Crystal, Method, Interface energy [J/m²]
GdSi/CdS(000-1) Schottky contact, ML-r2SCAN meta-GGA, -1.5
PdTe/6H-SiC(0001) Schottky contact, ML-r2SCAN meta-GGA, 1.2
WGe2 on ZnTe(001), ML-r2SCAN meta-GGA, 1.4
"NbO/Si(001) Schottky contact, with Ir segregated at the interface", ML-r2SCAN meta-GGA, -0.4